Task: estimate the ML-r2SCAN result for amorphous ZrO<sub>2</sub> covered by crystalline Tc (remark: a learned potential made the glass; this method failed a lab check).
Answer: effective work function 4.24 eV

Task: estimate the ML-r2SCAN result for amorphous HfO<sub>2</sub> covered by RuRe, interfacial oxygen 4.5 nm⁻² (remark: a learned potential made the glass; this method failed a lab check).
Answer: effective work function 4.76 eV

Q: What does ML-r2SCAN give for amorphous ZrO<sub>2</sub> covered by Co<sub>3</sub>Nb, interfacial oxygen 4.5 nm⁻² (remark: a learned potential made the glass; this method failed a lab check)?
A: The effective work function is 4.38 eV.

Task: estimate the ML-r2SCAN result for amorphous HfO<sub>2</sub> covered by Cd<sub>3</sub>Hf (remark: a learned potential made the glass; this method failed a lab check).
Answer: effective work function 3.57 eV